Values estimated by a neural network for known or invented materials (not calculations).

Q: What does ML-HSE06+SOC give for the interface of AlAsP (50% P) with GaAsP (31.25% P), pseudomorphic on Ge(110) (remark: this method failed a lab check)?
A: The CBO (GaAs₀.₆₈₇₅P₀.₃₁₂₅ − AlAs₀.₅P₀.₅) is 0.2 eV.